| Formula | Space group | Case | Method | Remark | Result |
|---|---|---|---|---|---|
| Na2PbZrF8 | I-4 | - | ML-r2SCAN | - | hole mass 5.4 mₑ |
| As24Sb19S57 glass | - | - | ML-HSE06 | a learned potential made the glass | predicted band gap E_g excluding band-tail states 2.42 eV |
| Pb2Ti6O13 | C2/m | - | ML-r2SCAN+U | - | ΔH_f -2.92 eV/atom |
| Zr3TlB4Bi (1 3 2) | Cmmm | - | ML-r2SCAN | - | γ_surf 1.01 J m⁻² |
| Sc4ZrN4 | I4/m | - | ML-r2SCAN | without LO-TO splitting | highest-frequency Γ mode without LO–TO splitting 560 cm^-1 |
| interface of YScO3 with BiScO3, strained to LaInO3 (001) | - | - | an ML model of a dielectric-dependent hybrid+SOC | this method failed a lab check | hole barrier from YScO3 into BiScO3 -0.66 eV |
| SrSn(PO4)2 | C2/c | - | ML-r2SCAN | - | hole mass 3.5 mₑ |
| Ca4Zn (0 0 1) | I4/mmm | - | an ML model of the study of adsorption in HSE06+D4 (starting from r2SCAN's structures) | - | HSE06+D4 adsorption energy of fluorine -3.01 eV |
| Ti2Cu3/AlN(10-10) interface | - | - | ML-r2SCAN with HSE06 band edges | this method failed a lab check | Schottky barrier to the conduction band 2.40 eV |
| Ta0.38Si0.38Sr0.24O0.975N0.65 glass | - | - | ML-r2SCAN | a learned potential made the glass | predicted band gap E_g including band-tail states 2.66 eV |
| Mg4CdTe5 | I-4 | (102) surface | ML-r2SCAN | - | γ_surf 0.36 J m⁻² |
| Ca2TiSn2O8 | C2/m | - | ML-HSE06 | - | predicted VBM–CBM gap 4.37 eV |
| La3Au3Bi2Sn2 | I213 | temperature: 300 | ML-r2SCAN | - | mean κ_lat at 300 K with no phonon–isotope scattering (r2SCAN phonon BTE) 1.22 W/(m K) |
| body-centered cubic Nb | - | single antimony impurity atom | ML-r2SCAN | - | enthalpy of solution from the pure element -1.06 eV |
| amorphous Ni48Te20S32 | - | - | ML-r2SCAN+rVV10 | a learned potential made the glass | material density 5.67 g cm⁻³ |
| La5C2Br9 (1 0 1) | Pnma | from the bulk band edges | ML-HSE06 | - | E_vac − E_VBM 5.16 eV |
| glassy Fe70Lu15Zr10Si5 | - | - | ML-r2SCAN | a learned potential made the glass; the modulus is about 15% above a fully relaxed glass's | Young's modulus E 104 GPa |
| Ca2Pt3O8 | C2/m | - | ML-r2SCAN | without LO-TO splitting | highest-frequency Γ mode without LO–TO splitting 643 cm^-1 |
| interface between RuAl(110) and fluorite-type BaF2(111) | - | - | ML-r2SCAN+rVV10 with HSE06 band edges | - | Schottky barrier to the conduction band 3.13 eV |
| LaMgGa2Al2 | P-3m1 | La–Ga antisite pair, charge: 0 | ML-r2SCAN | - | swap energy ΔE_swap for two nearby atoms 2.99 eV |
| KCrTeS | Cmce | - | ML-HSE06 | - | predicted VBM–CBM gap 0.96 eV |
| IrGe2 (1 0 0) | Cmce | - | ML-r2SCAN | - | γ_surf 1.23 J m⁻² |
| MgHg3As16 | P21 | - | ML-GW (G₀W₀@HSE06) | - | predicted VBM–CBM gap 1.18 eV |
| Rb2Ca2Au3Bi (01-18) | R-3m | - | ML-r2SCAN+rVV10 | - | γ_surf 0.50 J m⁻² |